ML estimates for materials that may not exist:

When RuC5H5Br3 [C2/c, monoclinic] is calculated with ML-r2SCAN+rVV10, the modulus of elasticity is 22.2 GPa. When Ag8GaIn3Y4 [Pmmm, orthorhombic] is calculated with ML-DFT (r2SCAN), the modulus of elasticity is 75 GPa. When Cs3Te4V [Pnna, orthorhombic] is calculated with ML-r2SCAN+rVV10, the modulus of elasticity is 13.7 GPa. We ran ML-DFT (r2SCAN) on Fe3MgP4 [Pm, monoclinic] and found that its modulus of elasticity is 255 GPa. We ran ML-DFT (r2SCAN) on Fe2GaMo [Fm-3m, cubic] and found that its modulus of elasticity is 220 GPa. We ran ML-DFT (r2SCAN) on FLuNiSr3 [Pm, monoclinic] and found that its modulus of elasticity is 31.0 GPa. We ran ML-r2SCAN+U on FeNiO5YZn [P3m1, trigonal] and found that its modulus of elasticity is 154 GPa. We ran ML-DFT (r2SCAN) on In6Sb5Te [P4/mmm, tetragonal] and found that its modulus of elasticity is 66 GPa. We ran ML-DFT (r2SCAN) on Ca4Li7NSi4 [P-3m1, trigonal] and found that its modulus of elasticity is 88 GPa. We ran ML-r2SCAN+D4 on Na2PtF6 (sodium hexafluoroplatinate(IV)) [R-3, rhombohedral] and found that its modulus of elasticity is 31.1 GPa. When PS5Sc7 [Cmcm, orthorhombic] is calculated with ML-r2SCAN+rVV10, the modulus of elasticity is 147 GPa. We ran ML-r2SCAN+rVV10 on Ti3Sn2S10 [P42/mnm] and found that its modulus of elasticity is 74 GPa. We ran ML-DFT (r2SCAN) on BSb3Sc5 [P63/mcm, hexagonal] and found that its modulus of elasticity is 132 GPa. When AlAs8GeSi8Te [P21, monoclinic] is calculated with ML-DFT (r2SCAN), the modulus of elasticity is 51 GPa. We ran ML-r2SCAN+rVV10 on B3N3Sb2Te3 [P321, trigonal] and found that its modulus of elasticity is 68 GPa. When Ag2FeKO8P2 [P-3, trigonal] is calculated with ML-r2SCAN+U, the modulus of elasticity is 92 GPa.